Estimates for ideal, clean interfaces

With ML-estimated r²SCAN+rVV10, we obtain for calcium dialuminate (110) [C2/c] deposited on indium monoselenide (0001) [P63/mmc] an interfacial work of separation of 0.44 J/m^2. Calculations on Co2FeAl (100) [Fm-3m] deposited on strontium peroxide (001) [I4/mmm] with ML-estimated r²SCAN+rVV10 (remark: this method failed a lab check: work of separation) yield an interfacial work of separation of 3.34 J/m^2. Calculations on platinum diselenide (0001) [P-3m1] deposited on strontium orthotitanate (001) [I4/mmm] with ML-estimated r²SCAN+rVV10 (remark: this method failed a lab check: work of separation) yield an interfacial work of separation of 0.44 J/m^2. With ML-estimated r²SCAN+rVV10, we obtain for P63/mmc Zr(0001) on P-31c Ti6O(0001) an interfacial work of separation of 3.91 J/m^2. Calculations on PtAl (100) [P213] deposited on ruthenium monosilicide (100) [P213] with ML-estimated r²SCAN+rVV10 (remark: this method failed a lab check: work of separation) yield an interfacial work of separation of 3.53 J/m^2. Calculations on Pm-3m CsBr(110) on R-3c Ba3W2O9(01-12) with ML-estimated r²SCAN+rVV10 yield an interfacial work of separation of 0.49 J/m^2. With ML-estimated r²SCAN+rVV10, we obtain for Ir(001) on TiSi2(001) (C49 structure) (remark: this method has passed no lab check, and failed one on pairs that react) an interfacial work of separation of 5.28 J/m^2. With ML-estimated r²SCAN+rVV10, we obtain for SrPd2 (111) [Fd-3m] deposited on Hf2Ge (112) [I4/mcm] an interfacial work of separation of 3.04 J/m^2.